Surrogate-model predictions

At the ML-estimated HSE06 level, magnesium replacing a gallium atom beside hafnium at a gallium site in hexagonal GaN shows a binding energy (attraction positive) for Hf_Ga(+1) + Mg_Ga(-1) → Hf_Ga–Mg_Ga(0) of 0.54 eV.